# Learned estimates of DFT results for possibly hypothetical materials

ML-r2SCAN+rVV10 with HSE06 band edges gives cubic MgTe2(110) deposited on cubic Ge(100) a valence offset (film less substrate) of -0.95 eV.

ML-r2SCAN+rVV10 with HSE06 band edges gives tetragonal AlGaAs2(112) [zincblende (110)] deposited on rhombohedral MgCN2(01-12) a valence offset (film less substrate) of 2.31 eV.

ML-r2SCAN+rVV10 with HSE06 band edges gives M'-GdTaO4(010) deposited on defect chalcopyrite ZnIn2Te4(100) (remark: 4f levels left out) a valence offset (film less substrate) of -2.60 eV.

ML-r2SCAN+rVV10 with HSE06 band edges predicts that P21/c Sr2B2O5(101) on P63mc ZnS(0001)A has a valence offset (film less substrate) of -1.08 eV.

ML-r2SCAN+rVV10 with HSE06 band edges predicts that cubic SiC2N4(111) deposited on InSe(0001) [P63/mmc] has a valence offset (film less substrate) of -0.87 eV.

ML-r2SCAN+rVV10 with HSE06 band edges gives rhombohedral BaSnF6(01-12) deposited on tetragonal TeO2(100), coincidence cell 3 a valence offset (film less substrate) of -4.15 eV.

ML-r2SCAN+rVV10 with HSE06 band edges predicts that cubic C(100) deposited on X1-La2SiO5(100) has a valence offset (film less substrate) of 1.83 eV.

ML-r2SCAN+rVV10 with HSE06 band edges gives R-3c IrF3(10-14) on P-4m2 AlInP2(001) [zincblende (100)] a valence offset (film less substrate) of -0.06 eV.

ML-r2SCAN+rVV10 with HSE06 band edges predicts that rhombohedral LiRhO2(10-14) deposited on orthorhombic Sr2Ta2O7(010) has a valence offset (film less substrate) of 2.53 eV.

ML-r2SCAN+rVV10 with HSE06 band edges gives trigonal Ho2O2Se(01-11) deposited on tetragonal Ca4Sb2O(001) (remark: 4f levels left out) a valence offset (film less substrate) of -1.57 eV.

ML-r2SCAN+rVV10 with HSE06 band edges gives Fm-3m RbH(100) on R-3m Sb2Te3(0001) a valence offset (film less substrate) of -0.05 eV.

ML-r2SCAN+rVV10 with HSE06 band edges gives tetragonal CsAuCl3(112) deposited on MoSi2-type OsAl2(101) a valence offset (film less substrate) of -0.80 eV.

ML-r2SCAN+rVV10 with HSE06 band edges predicts that rhombohedral NaInS2(10-14) deposited on orthorhombic MoO3(100) has a valence offset (film less substrate) of 2.62 eV.

ML-r2SCAN+rVV10 with HSE06 band edges gives monoclinic ZnAs2(100) deposited on tetragonal MgF2(100) a valence offset (film less substrate) of 6.82 eV.

ML-r2SCAN+rVV10 with HSE06 band edges gives R-3c AlF3(01-12) on P-1 HfZrO4(101) [baddeleyite (-101)] a valence offset (film less substrate) of -3.94 eV.

ML-r2SCAN+rVV10 with HSE06 band edges gives fluorite CaF2(110) deposited on rhombohedral NaInS2(10-14) a valence offset (film less substrate) of -4.01 eV.

ML-r2SCAN+rVV10 with HSE06 band edges gives orthorhombic SrN6(001) deposited on tetragonal SrAu2O4(110) a valence offset (film less substrate) of -0.14 eV.

ML-r2SCAN+rVV10 with HSE06 band edges predicts that cubic CoAl2O4(110) deposited on tetragonal BaTiO3(100) has a valence offset (film less substrate) of 0.57 eV.

ML-r2SCAN+rVV10 with HSE06 band edges gives F-43m ZnTe(111)B on P-1 In4Sn3O12(001) a valence offset (film less substrate) of 2.71 eV.

ML-r2SCAN+rVV10 with HSE06 band edges gives tetragonal MgF2(100) deposited on pyrochlore La2Zr2O7(110) a valence offset (film less substrate) of -3.71 eV.

ML-r2SCAN+rVV10 with HSE06 band edges predicts that tetragonal Cu2ZnGeSe4(001) deposited on tetragonal Cu2HgSiTe4(103) has a valence offset (film less substrate) of -0.12 eV.

ML-r2SCAN+rVV10 with HSE06 band edges predicts that Fd-3m CoAl2O4(100) on R3m Ga3PO7(11-20) has a valence offset (film less substrate) of 1.71 eV.

ML-r2SCAN+rVV10 with HSE06 band edges gives I41/a BaMoO4(101) on P4mm BaTiO3(100) a valence offset (film less substrate) of -1.25 eV.

ML-r2SCAN+rVV10 with HSE06 band edges gives R-3m RbLuSe2(10-14) on P21/c ZrO2(11-1) a valence offset (film less substrate) of 2.77 eV.

ML-r2SCAN+rVV10 with HSE06 band edges gives cubic RbBr(100) deposited on palmierite-type Ba3V2O8(0001) a valence offset (film less substrate) of -0.01 eV.

ML-r2SCAN+rVV10 with HSE06 band edges gives orthorhombic InBr(010) deposited on tetragonal Ba2SnO4(001) a valence offset (film less substrate) of 2.03 eV.

ML-r2SCAN+rVV10 with HSE06 band edges predicts that Fm-3m MnS(100) on Pnma CsPbBr3(010) has a valence offset (film less substrate) of 0.41 eV.

ML-r2SCAN+rVV10 with HSE06 band edges gives rhombohedral RbSmS2(10-14) deposited on SiO2(100) [I-42d] (remark: 4f levels left out) a valence offset (film less substrate) of 3.24 eV.

ML-r2SCAN+rVV10 with HSE06 band edges predicts that cubic GeTe(100) deposited on cubic ZnSe(100) has a valence offset (film less substrate) of 1.24 eV.

ML-r2SCAN+rVV10 with HSE06 band edges gives cubic ZnSe(110) deposited on cubic PbTiO3(110), coincidence cell 2 a valence offset (film less substrate) of 1.45 eV.

ML-r2SCAN+rVV10 with HSE06 band edges gives cubic BaO(100) deposited on rhombohedral CdCN2(11-20), coincidence cell 3 a valence offset (film less substrate) of 0.22 eV.

ML-r2SCAN+rVV10 with HSE06 band edges predicts that Fm-3m Cs2PtCl6(110) on Pnma YFeO3(100) has a valence offset (film less substrate) of -1.13 eV.